ML-r²SCAN+rVV10 predicts that a stack of two ScAgTi$_2$S$_6$ monolayers (remark: this method failed a lab check) has a work of separation of 0.322 J m-2.
ML-r²SCAN+rVV10 predicts that a stack of two WSSe monolayers (remark: this method failed a lab check) has a work of separation of 0.353 J m-2.
ML-r²SCAN+rVV10 predicts that bilayer TaCoTe4 (remark: this method failed a lab check) has a work of separation of 0.357 J m-2.
ML-r²SCAN+rVV10 gives a stack of two AlSiSe$_3$ monolayers (remark: this method failed a lab check) a work of separation of 0.246 J m-2.